These calculated values have been blurred a little, so none is exact.

Modelling Si on C's site next to interstitial F in 4H-SiC (P63mc) with approximate r2SCAN, one finds that the (3+/+) charge transition level above the VBM is 0.29 eV.
Within the approximate HSE06 approximation, the (2+/+) charge transition level above the VBM for a substitutional germanium impurity at the lanthanum site adjacent to an oxygen self-interstitial in hexagonal La₂O₃ (P-3m1, trigonal) takes the value 0.8 eV.
The approximate r2SCAN data give the (2+/+) charge transition level above the VBM for a substitutional strontium impurity at the hafnium site adjacent to a substitutional titanium impurity at the hafnium site in ferroelectric orthorhombic HfO₂ (remark: the host may rearrange around Sr_Hf–Ti_Hf(+2); the host may rearrange around Sr_Hf–Ti_Hf(+1)) as -0.45 eV.
When a substitutional oxygen impurity at the nitrogen site adjacent to a nitrogen vacancy defect in zinc-blende BN (remark: O_N–v_N can rearrange into a lower defect) is treated with approximate r2SCAN, the (2+/0) charge transition level above the VBM is about 2.3 eV.
The approximate r2SCAN prediction for the (3+/+) charge transition level above the VBM of a substitutional tin impurity at the zinc site adjacent to hydrogen at an interstitial site in wurtzite ZnO (remark: Sn_Zn–H_i(+3) is lower with its parts further apart) is 0.48 eV.
Within the approximate PBE0 approximation, the (2-/4-) charge transition level above the VBM for a substitutional magnesium impurity at the hafnium site adjacent to a substitutional strontium impurity at the hafnium site in ordered Hf₀.₅Zr₀.₅O₂ (Pc, monoclinic, an ordered alloy) (remark: the host may rearrange around Mg_Hf–Sr_Hf(-2)) takes the value about 2.4 eV.
This section concerns a substitutional aluminum impurity at the zirconium site adjacent to a substitutional carbon impurity at the oxygen site in ordered Hf₀.₅Zr₀.₅O₂ (Pc, monoclinic, an ordered alloy), whose (3+/0) charge transition level above the VBM in approximate HSE06 is 3.55 eV.
The (3+/2+) charge transition level above the VBM that approximate HSE06 assigns to an arsenic antisite on the boron site adjacent to an arsenic antisite on the boron site in cubic BAs is about 0.2 eV.
What does approximate r2SCAN give for the (3+/+) charge transition level above the VBM of a substitutional germanium impurity at the lanthanum site adjacent to an oxygen vacancy defect in A-type La₂O₃? 1.9 eV.
Method: approximate r2SCAN; property: acceptor ionization energy (0/-); structure: Li on Ga's site next to interstitial Li in beta-Ga2O3 (C2/m); value: about 1.00 eV.
For a substitutional scandium impurity at the hafnium site adjacent to a substitutional silicon impurity at the hafnium site in monoclinic HfO₂ (P2₁/c, monoclinic) (remark: some electrons of Sc_Hf–Si_Hf(-3) may be the host's own), approximate PBE0 gives the (2-/3-) charge transition level above the VBM as 5.65 eV.
The approximate HSE06 functional places the (+/-) charge transition level above the VBM for a phosphorus vacancy defect in ZB InP at about 1.2 eV.
Property: (2-/5-) charge transition level above the VBM; system: Mg on Hf's site next to Ta on Hf's site in HfZrO4 (Pc, an ordered alloy) (remark: some electrons of Mg_Hf–Ta_Hf(-5) may be the host's own; Mg_Hf–Ta_Hf(-5) may not be converged); approximate r2SCAN value: 4.1 eV.
